Machine-learning estimates, not calculations

Crystal & Functional & Remark & Work of separation [J/m²] \\
\hline
Pnma PtGe(011) on R-3m Sb2Te2Se(0001) & ML-predicted r2SCAN+rVV10 & this method failed a lab check: work of separation & 0.4 \\
SrP (101̄0) (P6̄2m) covered by TaN (100) (Fm3̄m) & ML-predicted r2SCAN+rVV10 & this method failed a lab check: work of separation & 1.6 \\
ZnAs (100) (Pbca) covered by Pb (100) (Fm3̄m) & ML-predicted r2SCAN+rVV10 & this method failed a lab check: work of separation & 0.6 \\
NdZn (111) (Pm3̄m) covered by Nd (0001) (P6₃/mmc) & ML-predicted r2SCAN+rVV10 & - & 2.1 \\
TiS₃ (101) (P2₁/m) covered by CdCl₂ (0001) (R3̄m) & ML-predicted r2SCAN+rVV10 & - & 0.2 \\
β-YF3-structured YF₃ (010) covered by Ru (0001) & ML-predicted r2SCAN+rVV10 & this method failed a lab check: a work of adhesion's change between two substrates & 0.4 \\
I4/mcm Ta2B(101) on Fm-3m Ir(111) & ML-predicted r2SCAN+rVV10 & - & 5.5 \\
Li (111) (Im3̄m) covered by VTc (110) (Pm3̄m) & ML-predicted r2SCAN+rVV10 & - & 2.3 \\
SrCN₂ (011̄2) (R3̄m) covered by ZnPtF₆ (011̄2) (R3̄) & ML-predicted r2SCAN+rVV10 & - & 1 \\
I41/amd LuVO4(100) on R-3m TlBiS2(0001) & ML-predicted r2SCAN+rVV10 & - & 0.3 \\
Cr₃C (010) (Pnma) covered by ThIr₅ (0001) (P6/mmm) & ML-predicted r2SCAN+rVV10 & - & 6.8 \\
Au (110) (Fm3̄m) covered by FeAl₆ (111) (Cmcm) & ML-predicted r2SCAN+rVV10 & - & 2.9 \\